Machine-learning estimates, not calculations

HfO2 (Pca21), Cu on Hf's site next to interstitial O | ML-predicted HSE06 (remark: shallow levels aren't counted) | transition level above valence band (-4/-5) 3.24 eV
monoclinic ZrO2 (P21/c, No. 14), phosphorus substitutional on oxygen adjacent to interstitial copper (P_{O}–Cu_{i}) | ML-predicted HSE06 | binding energy (positive if they attract) (Fermi level at mid-gap) 1.03 eV